Machine-learning estimates for real and hypothetical materials (not first-principles results).

[ML-r²SCAN] Ta₄Pd intermetallic (I4/mmm, no. 139): ρ(300 K) = 20.8 μΩ·cm
[ML-r2SCAN+U] In₂PO₅ (C2/c, no. 15), (001) face, from the bulk band edges: ionization energy = 6.30 eV
[ML-r²SCAN] layered perovskite K₂SrTa₂O₇ (remark: without LO-TO splitting): highest Γ-point phonon frequency = 802 cm⁻¹
[ML-r²SCAN] amorphous Ta77Ba23 oxide (remark: a learned potential made the glass): static dielectric constant ε0 = 17.0
[ML-r2SCAN+rVV10] SiH₃KN₂O (Pbca, no. 61): shear elastic modulus = 17.4 GPa
[ML-r²SCAN] silver manganese aluminum oxide AgMnAlO₄ (Pmmn, no. 59), (010) face: ionization energy = 4.66 eV
[ML-r²SCAN] Y12ZrNi3 (P2/m): ΔHf = -0.08 eV atom⁻¹
[ML-RPBE] strontium gallium silicide SrGaSi (P6₃/mmc, no. 194), (0001) face: RPBE ΔE_ads(*C) = 3.19 eV
[ML-r2SCAN with HSE06's shift] amorphous Ge20Se58S22 (remark: a learned potential made the glass; this method failed a lab check): predicted optical band gap (Tauc) = 1.89 eV
[ML-r2SCAN+rVV10] face-centered cubic aluminum(111)/cubic tantalum carbide (100) interface (remark: this method failed a lab check): work of interfacial separation = 1.71 J m⁻²
[ML-r²SCAN] KAsP₂O₈ (P4/nmm, no. 129): bulk modulus B0 = 53 GPa
[ML-r²SCAN] La2Pa7BO22 (P-1), temperature: 300: mean κ_lat at 300 K with no phonon–isotope scattering (r2SCAN phonon BTE) = 2.35 W/mK
[ML-r2SCAN+rVV10] amorphous Si69N24O7 at 2.441 g/cm³ (remark: a learned potential made the glass): modulus of elasticity in tension = 135 GPa
[an ML model of a dielectric-dependent hybrid+SOC] strontium hafnate/BaSn₀.₂₅Zr₀.₇₅O₃ heterojunction, (001) orientation, at the in-plane lattice constant of SrHf₀.₂₅Ti₀.₇₅O₃ (remark: this method failed a lab check): conduction band step from the first layer to the second layer = -0.64 eV
[ML-r2SCAN+rVV10 with HSE06 band edges] TiP₂Se₆ (Fdd2, no. 43), O_P center (remark: further charges may be stable): (0/+1) thermodynamic transition level above the valence band edge = 0.73 eV
[ML-r2SCAN with HSE06 band edges] gallium phosphide (100) contacted by NbAu₂ (remark: this method failed a lab check): Schottky barrier Φn = 1.21 eV
[ML-r²SCAN] barium magnesium vanadium oxide BaMg₂V₂O₈ (R3̄, no. 148): CBM effective mass = 8.5 m_e
[ML-r²SCAN] Ca₂LaSi₆Pd₆Pt₆ (Pmmn, no. 59): shear elastic modulus = 47.9 GPa
[ML-HSE06+SOC] In0.125Al0.875As/In0.375Al0.625As0.4375P0.5625 on GaAs(001) (remark: this method failed a lab check): conduction band step from the first layer to the second layer = 0.01 eV
[ML-r²SCAN] ZnGeSiO₅ (Pnnm, no. 58): ΔHf = -2.17 eV atom⁻¹
[ML-r2SCAN+D3] amorphous Si8Sb4Te88 (remark: a learned potential made the glass): formation energy per atom (ΔEf) = 0.09 eV atom⁻¹
[ML-r²SCAN] Ca₅Au₂ intermetallic (Ibam, no. 72): bulk modulus B0 = 32.1 GPa
[ML-r²SCAN] Sb in Cu at 750 K: ΔG_seg at grain boundaries = -0.71 eV
[ML-r2SCAN+rVV10] amorphous Al39Si34Ca27 oxide (remark: a learned potential made the glass): modulus of elasticity in tension = 85 GPa